Learned estimates of DFT results for known or invented materials (not calculations).

amorphous Al59Y30Si11 oxynitride with 33% N
functional: ML-r2SCAN+rVV10
remark: a learned potential made the glass
Young's modulus (Y): 142 GPa